Estimates from a network trained on simulations for materials that may not exist (not calculations)

C-ended Ti3AlC (111)–Cu (111) interface by ML-r2SCAN+rVV10 (remark: this method failed a lab check) -> ideal work of separation (W_sep) 3.64 J/m^2
C2/m Sb2AsS2(20-1) on I-4 Cu2ZnSnS4(001) by ML-r2SCAN+rVV10 with HSE06 band edges -> ΔE_v (Sb2AsS2 relative to Cu2ZnSnS4) 0.37 eV
Sb3O4F (Cc) by ML-r2SCAN+rVV10 -> conduction-band effective mass 1.39 m0
TiTaF7 (P21) by ML-r2SCAN+U -> conduction-band effective mass 5.4 m0
V3MnTi2Mg6O12 (P1) by ML-r2SCAN meta-GGA -> B_0 172 GPa
orthorhombic Sr2Sn (100) covered by cubic CdSe (111)A by ML-r2SCAN+rVV10 (remark: this method failed a lab check) -> separation work 1.46 J/m^2
magnesium scandium indium selenide (Mg2Sc5In3Se14) (P-1), (110) slab by ML-RPBE -> C adsorption energy (RPBE) 4.19 eV
Pb6B10O21 (P-1) by ML-r2SCAN meta-GGA -> estimated electronic band gap 3.74 eV
titanium europium oxide (Ti2Eu4O9) (Pc) by ML-r2SCAN+U (remark: without LO-TO splitting) -> top zone-centre optical mode 717 cm-1
tetragonal SeO2 (100) covered by orthorhombic Ca2GeO4 (010) by ML-r2SCAN+rVV10 (remark: this method failed a lab check) -> separation work 0.84 J/m^2
amorphous Si60Mo40 oxynitride with 38% N by ML-r2SCAN+rVV10 (remark: a learned potential made the glass) -> gravimetric density 3.88 g/cc
Ag2Ga2Bi intermetallic (I4/mmm) by ML-r2SCAN meta-GGA -> plasma frequency 7.13 eV
zinc aluminum telluride (ZnAl4Te7) (Pmn2_1) by ML-r2SCAN+rVV10 -> estimated electronic band gap 1.86 eV
In0.5Al0.125Ga0.375As/Al0.25In0.75As heterostructure, strained to InP (001) by ML-HSE06 + SOC (remark: this method failed a lab check) -> ΔE_c (In0.75Al0.25As relative to In0.5Al0.125Ga0.375As) 0.06 eV
amorphous Mo37La36Zr27 by ML-r2SCAN meta-GGA (remark: a learned potential made the glass) -> ΔE_f 0.22 eV per atom
UBiTe (P4) by ML-r2SCAN+rVV10 -> rigidity modulus 34.1 GPa
ThFeTe3 bilayer by ML-r2SCAN+rVV10 (remark: this method failed a lab check) -> interfacial work of separation 0.298 J/m^2
titanium niobium oxide (Ti15NbO32) (P4/nbm) by ML-r2SCAN+U -> estimated electronic band gap 0.00 eV
TaTi2 (Cmmm) by ML-r2SCAN meta-GGA -> plasma frequency 4.11 eV
Ta8Al12Ru3W (P-1) by ML-r2SCAN meta-GGA -> plasma frequency 2.39 eV
a-Si36S35Ge29 by ML-r2SCAN+rVV10 (remark: a learned potential made the glass) -> E-modulus 51.1 GPa
cubic NaF (100) covered by cubic Sc3InN (100) by ML-r2SCAN+rVV10 (remark: this method failed a lab check) -> separation work 0.51 J/m^2
amorphous Si76Co16B8 by ML-r2SCAN meta-GGA (remark: a learned potential made the glass; the modulus is about 15% above a fully relaxed glass's) -> E-modulus 114 GPa
In2TeS2 (Immm) by ML-r2SCAN+rVV10 -> estimated electronic band gap 0.76 eV